* Ba6Se5S (space group C2/m, monoclinic): ML-r²SCAN+rVV10 estimated energy gap 2.36 eV
* intermetallic Y5Rh4Zn (space group P4/mmm, tetragonal): ML-r2SCAN shear modulus G 37.3 GPa
* Pd2Zr (space group C2/m), (20-1) surface: ML-r2SCAN E_surf 1.67 J/m2
* iron nickel platinum nitride (FeNi2PtN) (space group P4/mmm, tetragonal), (111) slab: ML-r2SCAN electron work function 5.31 eV
* silver bismuth sulfide (Ag5BiS4) (space group Pmmn, orthorhombic), Bi_Ag defect: ML-DD-RSH-CAM (remark: further charges may be stable) (0/-1) CTL above the VBM 1.22 eV
* sodium titanium silver oxide (NaTi11Ag3O24) (space group P-1, triclinic): ML-r2SCAN estimated energy gap 2.22 eV
* intermetallic CoNi3IrRh (space group Cmmm, orthorhombic): ML-r2SCAN estimated energy gap 0.00 eV
* barium fluoride (Ba64F) (space group P-43m, cubic): ML-r2SCAN bulk modulus 9.3 GPa
* melt-quenched amorphous Al0.62Y0.2Si0.18Ox: ML-HSE06 (remark: a learned potential made the glass) estimated Eg including tail states 5.44 eV
* Im-3m Nb(111) on R-3m TlBiTe2(0001): ML-r²SCAN+rVV10 with HSE06 band edges (remark: this method failed a lab check) Schottky barrier Φn -0.44 eV
* intermetallic Ba12MgAu6 (space group Im-3, cubic): ML-r2SCAN formation energy -0.49 eV per atom
* H-terminated diamond(111)/IrGe interface: ML-r²SCAN with HSE06 band edges (remark: this method failed a lab check) Schottky barrier Φn 4.85 eV
* nickel rhodium tin silicide (Ni2Rh4Sn2Si) (space group I4/mmm, tetragonal), Ni–Rh antisite pair, charge: 0: ML-r2SCAN site-exchange energy for two neighboring atoms 0.09 eV
* melt-quenched amorphous Hf0.51La0.41Al0.08Ox: ML-r2SCAN (remark: a learned potential made the glass) static dielectric constant ε0 21.0
* Fm-3m ScSb(100) on P21/c As2S3(010): ML-r²SCAN+rVV10 with HSE06 band edges (remark: this method failed a lab check) Schottky barrier Φn 0.76 eV
* In0.0625Al0.5625Ga0.375As/Ga0.5625Al0.4375As heterojunction, (001) orientation, at the in-plane lattice constant of In0.375Al0.625As: ML-HSE06+SOC (remark: this method failed a lab check) barrier height for electrons going from In0.0625Al0.5625Ga0.375As to Al0.4375Ga0.5625As -0.05 eV
* melt-quenched amorphous Nb0.75Sr0.21Ti0.04Ox: ML-r²SCAN with HSE06's shift (remark: a learned potential made the glass; this method failed a lab check) estimated Tauc gap 4.31 eV
* Hg8TeSe3S2Br6 (space group R-3m, rhombohedral): ML-r²SCAN+rVV10 estimated energy gap 1.61 eV
* Ca5Zn3O (space group P4/nmm): ML-r²SCAN+rVV10 bulk modulus 42.2 GPa
* Zr2ON2 (space group P1), interstitial O, in the growth that favours it most: ML-r²SCAN with HSE06 band edges (remark: further charges may be stable) E_form (EF at midgap) 2.91 eV
* melt-quenched amorphous Ta0.4Si0.34Y0.19Ti0.07Ox: ML-HSE06 (remark: a learned potential made the glass) estimated Eg including tail states 4.77 eV
* hexagonal MoTe2(0001) contacted by CuAl(10-1): ML-r²SCAN+rVV10 with HSE06 band edges (remark: this method failed a lab check) Schottky barrier Φn 0.32 eV
* barium cobalt tantalum oxide (Ba4CoTa10O30) (space group Imm2, orthorhombic), (010) slab, from the bulk band edges: ML-HSE06 ionization potential 7.24 eV
* corundum-structured Ga2O3(0001)–AgMg(110) interface: ML-r²SCAN+rVV10 with HSE06 band edges Schottky barrier Φn 0.60 eV
* Sc2InIO8 (space group Cmmm, orthorhombic), In_i migration, ion charge: 2, path: the easiest: ML-r²SCAN on a learned potential's paths migration energy ΔEm 0.95 eV
* ferroelectric orthorhombic HfO2(100) contacted by Ni2Si(100): ML-r²SCAN+rVV10 with HSE06 band edges (remark: this method failed a lab check) Schottky barrier Φn 1.78 eV
* SrC2O5 (space group Cmce, orthorhombic): ML-r2SCAN estimated energy gap 5.31 eV
* CdH18C6Br3N3 (space group P2_1/c, monoclinic): ML-r²SCAN+rVV10 bulk modulus 16.8 GPa
* SrCaSi2P4 (space group P-1, triclinic), (001) slab: ML-r2SCAN E_surf 0.66 J/m2
* intermetallic Y3Pt (space group P6_3/mmc, hexagonal), (10-10) slab: ML-r2SCAN electron work function 3.07 eV
* RbTlCdSe3 (space group C2/c): ML-r²SCAN+rVV10 effective mass of holes 1.10 m_0
* tin titanium oxide (SnTi3O8) (space group Fmmm, orthorhombic), H_i defect: ML-HSE06 (remark: further charges may be stable) (+1/0) CTL above the VBM 3.35 eV